Surrogate-model predictions

surrogate DFT-r2SCAN run on 4H-silicon carbide, interstitial cobalt (Co_i) diffusion, q=0 finished: migration barrier = 1.53 eV